Surrogate-model predictions

At the estimated r2SCAN+rVV10 level, SrO2(001) (I4/mmm)/ScN(100) (Fm-3m) shows a work per unit area to separate the interface into two free surfaces of 0.72 J m⁻².